Machine-learning estimates, not calculations

| formula | case | functional | result |
|---|---|---|---|
| monoclinic HfO2 | Al substituting for Hf with As substituting for O as its nearest neighbour | ML-HSE06 | binding energy with pair and constituents neutral 3.32 eV |
| corundum (Al2O3) | Ta at an Al site beside a Mg_Al substitution | ML-predicted HSE06 | binding energy (positive if they attract) (Mg_Al(-1) + Ta_Al(+2) → Mg_Al–Ta_Al(+1)) 1.01 eV |
| fluorite CaF2 | nearest-neighbour pair of a vacant F site and Mn on the Ca sublattice | ML-estimated HSE06 | binding energy of the pair in charge state -2 0.44 eV |
| β-Ga2O3 | 1NN complex of interstitial Be with the S-on-O substitution | ML-estimated HSE06 | neutral complex dissociation energy 0.09 eV |
| w-AlN | Sb on Al's site next to Sc on Al's site | ML-HSE06 | binding energy (positive if they attract) (Sb_Al(-1) + Sc_Al(0) → Sb_Al–Sc_Al(-1)) 0.44 eV |
| In0.5Ga0.5As, with In and Ga in alternate (001) planes (the real alloy is mostly random) | interstitial Cl next to interstitial Cr | estimated HSE06 | binding energy (attraction positive) for Cl_i(-1) + Cr_i(+1) → Cl_i–Cr_i(0) 0.76 eV |
| zircon, ZrSiO4 | As on Si's site next to Sr on Zr's site | ML-predicted HSE06 | Fermi-level-dependent binding energy at the valence band's top -0.12 eV |
| monoclinic ZrO2 | nearest-neighbour configuration of Cl occupying one O site and the Be_i defect | ML-HSE06 | complex binding energy with E_F at the host's own trapped hole's level -0.76 eV |